Approximate values from a learned model for real and hypothetical materials.

ML-r2SCAN+rVV10 with HSE06 band edges gives hexagonal InGaO3(10-12) on orthorhombic Ag2GeS3(100) a valence offset (film less substrate) of -2.54 eV. ML-r2SCAN+rVV10 with HSE06 band edges gives orthorhombic K2PtS2(011) on tetragonal AlInAs2(100) [zincblende (110)] a valence offset (film less substrate) of 0.16 eV. ML-r2SCAN+rVV10 with HSE06 band edges predicts that orthorhombic Pb3O4(110) on monoclinic BiVO4(110) has a valence offset (film less substrate) of 0.61 eV. ML-r2SCAN+rVV10 with HSE06 band edges predicts that cubic SnTe(100) on hexagonal WSe2(0001), lattice match 2 has a valence offset (film less substrate) of 0.93 eV. ML-r2SCAN+rVV10 with HSE06 band edges gives orthorhombic PdF4(100) on hexagonal MoSe2(0001), lattice match 2 a valence offset (film less substrate) of -1.83 eV. ML-r2SCAN+rVV10 with HSE06 band edges gives trigonal MgCl2(0001) on cubic Si(100) a valence offset (film less substrate) of -3.96 eV. ML-r2SCAN+rVV10 with HSE06 band edges gives cubic SrZrO3(110) on cubic Ge(110) a valence offset (film less substrate) of -3.95 eV. ML-r2SCAN+rVV10 with HSE06 band edges predicts that F-43m ZnS(110) on P63/mmc WSe2(0001) has a valence offset (film less substrate) of -1.64 eV.